Cu$_6$Sr$_2$Se (P$\bar{6}$2m, hexagonal) was studied in ML-r²SCAN, where its volume equals 18.9 A^3/atom.
Within ML-r2SCAN+U, MnV$_8$O$_{12}$ (Cc, monoclinic) is found to have a volume of 10.6 A^3/atom.